MgZn3Se4 (P-43m), sodium in an interstitial position (Na_i)
functional: an ML model of the study of a defect (r2SCAN, against HSE06's band edges)
remark: further charges may be stable
energy of formation of the defect with the Fermi energy at the gap centre, in the growth limit that favours it: 0.7 eV